Machine-learned estimates follow: all values approximate what the named method would give, and none is a calculation or measurement. Some random noise has been added.

Going by estimated HSE, the complex binding energy for neutral pair from neutral constituents (positive if bound) for the zirconium interstitial complexed with a silicon atom occupying an oxygen lattice site in B4 ZnO should be 2.3 eV.
Estimated HSE predicts the binding energy (positive if they attract) (between neutral defects) for Mg on the W site complexed with Ni in an interstitial position in 2H-WSe$_2$ (P6$_3$/mmc) to be 1.5 eV.
In the estimated HSE description of Ca on W's site next to Sb on W's site in 2H-WSe2 (P63/mmc), the binding energy (positive if they attract) (between neutral defects) is about 0.5 eV.
Density functional theory with estimated HSE puts the binding energy (positive if they attract) (between neutral defects) for a nearest-neighbor O_i–Li_Si pair in sinoite (Si2N2O) at about 2.4 eV.
The entry for Li on Zr's site next to interstitial Cl in monoclinic ZrO2 (P21/c) records the estimated HSE pairing energy (isolated defects minus complex) for neutral defects as about 2.19 eV.
Within the estimated HSE approximation, the binding energy (positive if they attract) (between neutral defects) for Br on S's site next to interstitial Mn in 2H-WS2 (P63/mmc) takes the value 0.0 eV.
The short answer is that the estimated HSE neutral complex binding energy for the N-on-Mo substitution directly beside an added Na atom on top of the layer in 1L MoTe₂ is 2.0 eV.
